ML-r2SCAN+D3 predicts that a-Te0.74Sb0.26 (remark: a learned potential made the glass) has an estimated gap without tail states of 0.9 eV.